A fitted model's guesses for possibly hypothetical materials.

Formula  Theory  Remark  Work of separation [J/m²]
Im-3m V(110) on R-3m KSmS2(0001)  ML-r²SCAN+rVV10  this method failed a lab check  0.29
tungsten mononitride (10-10)/lanthanum niobate (110) junction, lattice match 3  ML-r²SCAN+rVV10  this method failed a lab check  0.82
P4mm BaTiO3(110) on Fm-3m SrF2(111)  ML-r²SCAN+rVV10  this method failed a lab check  1.07
lanthanum monotelluride (100)/titanium dioxide (101) [P42/mnm] junction  ML-r²SCAN+rVV10  this method failed a lab check  1.38
hexagonal cadmium selenide (0001)A/magnesium germanium phosphide (100) junction  ML-r²SCAN+rVV10  this method failed a lab check  1.26
magnesium oxide (100)/Lu2WO6(001) junction  ML-r²SCAN+rVV10  this method failed a lab check  1.57
Cmc21 Rb2Se3(010) on F-43m ZnS(110)  ML-r²SCAN+rVV10  this method failed a lab check  0.43
LaZn(100)/cubic zinc sulfide (110) junction  ML-r²SCAN+rVV10  this method failed a lab check  1.82
I4/mmm BaO2(001) on Fd-3m Si(110)  ML-r²SCAN+rVV10  this method failed a lab check  2.66
V8N(100)/GST(0001) junction  ML-r²SCAN+rVV10  this method failed a lab check  2.47
potassium iodide (110)/PtIn2(111) junction  ML-r²SCAN+rVV10  this method failed a lab check  0.43
Pm-3m NdHg(110) on Fm-3m Al(111)  ML-r²SCAN+rVV10  this method failed a lab check  1.88
C2/m MgV2O6(001) on P42/mnm SnO2(100)  ML-r²SCAN+rVV10  this method failed a lab check  0.98
barium carbonate (001)/lanthanum monoselenide (100) junction  ML-r²SCAN+rVV10  this method failed a lab check  0.67
lanthanum oxyfluoride (001)/rhenium(10-10) junction  ML-r²SCAN+rVV10  this method failed a lab check  1.50
lithium bromide (100)/silver indium oxide (01-12) junction  ML-r²SCAN+rVV10  this method failed a lab check  0.60